A fitted model's guesses for materials that may not exist (not first-principles results):

Q: What does ML-r²SCAN give for Mg5Pt4In intermetallic in P4/mmm, No. 123?
A: The atomic volume is 16.8 A^3/atom.